GaBi2O4I (P4/mmm) by ML-r2SCAN shifted to the HSE06 gap → predicted onset above band gap 0.679 eV
tetragonal ZrNa2Cl6 (P42/mnm, no. 136) by ML-HSE06 → predicted least direct gap with spin-orbit coupling 4.90 eV
hexagonal Mn3Co2Si (P63/mmc, no. 194) by ML-r2SCAN → spin polarisation of current 45 %
NdOsGe3 (I4mm) by ML-r2SCAN → interband ε2 (0.75 eV) 18.2
tetragonal O2Rh2Li (P4/mbm, no. 127) by ML-r2SCAN → elastic constant (C13) 114 GPa
monoclinic Cu4SrGe2 (P2/m, no. 10) by ML-r2SCAN → permittivity at 633 nm (ε2) 13.9
cubic TcMn3Mg3O8 (Fm-3m, no. 225) by ML-r2SCAN+U → mean field temperature 295 K
monoclinic Ir2Si2O7 (P21/c, no. 14) by ML-r2SCAN+U → distance to the next conduction band of its spin 0.03 eV
orthorhombic Cs2Ge3TeSe6 (Pnnm, no. 58) by ML-r2SCAN+rVV10 → density 4.51 g/cm³
orthorhombic InMn5Ti6 (Immm, no. 71) by ML-r2SCAN → lowest plasmon 15.3 eV
Sr3Mg2Pd3 (P63/mcm) by ML-r2SCAN → mean interband ε2 from 800 to 2500 nm 40.0
monoclinic HgMg2Te3 (Cc, no. 9) by ML-HSEsol, of the electrons alone, at long wavelengths → birefringence 0.030
Sr2AlGe2 (C2/m) by ML-r2SCAN → colour CIELAB (L*) 70.9
tetragonal Ga3AuPt4Y2 (P-4m2, no. 115) by ML-r2SCAN → highest plasma frequency 4.59 eV
tetragonal Pd5Ru (P4/mmm, no. 123) by ML-r2SCAN → plasmonic quality −ε1/ε2 at 633 nm 1.03
Zr3Be15Si2Ni3P16 (P-3m1) by ML-r2SCAN → Debye temperature 647 K
trigonal SnS2O6F2 (P-3, no. 147) by ML-r2SCAN+rVV10 → longitudinal sound speed 3.17 km/s
hexagonal AlPtLu (P-62m, no. 189) by ML-r2SCAN → Debye temperature 236 K
triclinic Pd4RhAu4B (P1, no. 1) by ML-r2SCAN → volume 15.2 Å³ per atom
orthorhombic PtRu3GaCa2Li3 (Imm2, no. 44) by ML-r2SCAN → reflectance (450 nm) 52.5 %
trigonal Cu4FeMn5Mg2Ba2 (P3m1, no. 156) by ML-r2SCAN → Debye temperature 258 K
triclinic Ti3O5F (P-1, no. 2) by ML-r2SCAN+U → highest longitudinal phonon frequency at gamma 823 cm-1
Mn2TeS3 (P1) by ML-r2SCAN+rVV10 → lowest plasmon 18.8 eV
BaLa7Er7Sb13 (P4/m) by ML-r2SCAN+rVV10 → vibrational free energy (100 K) 10.8 meV/atom